Compound & Space group & Case & Theory & Remark & Result \\
\hline
rhombohedral GeTe (112̄0) grown on ScBO₃ (101̄4) & - & - & ML-r2SCAN+rVV10 with HSE06 band edges & - & conduction-band edge of GeTe above that of ScBO₃ -1.62 eV \\
Ba₂Hf₄Zn₃Au₃ & #149 & - & ML-r2SCAN meta-GGA & - & K/μ 2.75 \\
Ba₂Na₄Mn₂Rh₃O₁₁ & #12 & - & ML-r2SCAN+U shifted to the HSE06 gap & - & birefringence at 589 nm 0.66 \\
FeRhCl₆ & #148 & - & ML-r2SCAN meta-GGA & - & lattice vibrational free energy at 200 K 17.8 meV atom⁻¹ \\
Cu₃Sn₂Sb & #194 & - & ML-r2SCAN+rVV10 & - & magnetic moment 0.000 μ_B/atom \\
CaPd₉Hg₂ & #130 & - & ML-r2SCAN meta-GGA & - & longitudinal elastic wave velocity (v_l) 3.92 km s⁻¹ \\
LaIrSn & #62 & - & ML-r2SCAN+rVV10 & - & min(E_non-FM) − E_FM 0 meV per magnetic atom \\
Sc₅Rh₂Al₄ & #55 & - & ML-r2SCAN meta-GGA & - & smallest principal Drude plasma energy ħω_p 1.90 eV \\
NaLiPtBr₆ & #163 & - & ML-r2SCAN+rVV10 shifted to the HSE06 gap & - & estimated optical absorption onset relative to E_g 0.091 eV \\
Y2Bi6Te2PSe & P-62m & - & ML-r2SCAN+rVV10 & - & interband ε_2 at 0.5 eV 35.2 \\
MgTi₂Si & #123 & - & ML-r2SCAN meta-GGA & - & 700–1350 nm absorption cross section per volume of a sphere in water in the small-particle limit 5.10 μm²/μm³ \\
PbSnN₂ & #33 & - & ML-r2SCAN meta-GGA & - & piezoelectric coefficient d_33 maximized over crystal orientation 24.9 pC/N \\
RbTlSeF₂ & #9 & - & ML-r2SCAN meta-GGA & - & elastic modulus (E) 22.9 GPa \\
Sc₂HfMnP₄ & #10 & - & ML-r2SCAN meta-GGA & - & unscreened intraband plasma energy 3.06 eV \\
SbO(PO₄) & #15 & - & ML-r2SCAN meta-GGA & - & estimated hydrostatic deformation potential of the gap (dE_g/dlnV) -8.63 eV \\
Mg₃ZnBi & #11 & - & ML-r2SCAN meta-GGA & - & C13 30 GPa \\
Cs2ThCl6 & Fm-3m & - & ML-r2SCAN + spin-orbit coupling & - & spin-splitting energy ΔE (CB) 0.0 meV \\
Sr₂GaMg₄P₃ & #162 & - & ML-r2SCAN meta-GGA & - & Re(ε) at 633 nm 5.5 \\
ScPdCuIn & F-43m & - & ML-r2SCAN meta-GGA & - & C12 104 GPa \\
Bi₃GeS₆ & #36 & - & ML-r2SCAN+rVV10 & - & first (lowest) plasmon energy 9.6 eV \\
AlN & #136 & H interstitial (Hᵢ), in the growth environment that most promotes this defect & ML-r2SCAN with HSE06 band edges & further charges may be stable & formation energy E_f of the defect with charge +1 for a Fermi level at the top of the valence band -0.57 eV \\
Pt (111) coating on GeO₂ (110) (rutile structure) & - & - & ML-r2SCAN+rVV10 & this method failed a lab check & metal–substrate work of adhesion W_a (not exceeding 2σ_metal) 1.05 J/m^2 \\
BaYW₂O₈ & #82 & - & ML-r2SCAN+U and HSE06 & - & piezoelectric coefficient d_33 maximized over crystal orientation 5.8 pC/N \\
Ga₇Fe₂NiIr₈ & #2 & - & ML-r2SCAN meta-GGA & - & density of electronic states at ε_F 0.296 per eV per atom \\